Output of a DFT surrogate for known or invented materials

Compound & Symmetry & Functional & RMS Fermi velocity [×10⁵ m/s] \\
\hline
PbTi4S8 & C2/m, monoclinic & ML-r2SCAN & 2.9 \\
Y3Si4In4 & P4/nbm, tetragonal & ML-r2SCAN & 5.3 \\
SrMnGa3 & Pm-3m, cubic & ML-r2SCAN & 3.9 \\
Y2Ni2Ru3Sn & Cmmm & ML-r2SCAN & 3.1 \\